Calculated results with some random noise added

- polar orthorhombic HfO2, substitutional Sc on the Hf sublattice paired with substitutional Ti on the Hf sublattice: approximate HSE06 (remark: some electrons of Sc_Hf–Ti_Hf(-6) may be the host's own; Sc_Hf–Ti_Hf(-6) may not be converged) reaction energy gain for Sc_Hf(-1) + Ti_Hf(-2) + 3 e⁻ → Sc_Hf–Ti_Hf(-6) -0.01 eV